# Properties predicted by machine learning for real and hypothetical materials

ML-PBEsol+U predicts that Ba2Nb7O14 in R3c (remark: without LO-TO splitting) has a highest phonon wavenumber at q = 0 (without LO–TO splitting) of 729 cm-1.
ML-r²SCAN gives Na<sub>8</sub>Si<sub>7</sub>PbO<sub>20</sub> in P2, no. 3 (remark: without LO-TO splitting) a highest phonon wavenumber at q = 0 (without LO–TO splitting) of 1128 cm-1.
ML-r²SCAN+rVV10 predicts that LuSCl in P4/nmm, no. 129 (remark: without LO-TO splitting) has a highest phonon wavenumber at q = 0 (without LO–TO splitting) of 324 cm-1.
ML-r²SCAN+U predicts that Sc2CoGaO6 in R-3 (remark: without LO-TO splitting) has a highest phonon wavenumber at q = 0 (without LO–TO splitting) of 690 cm-1.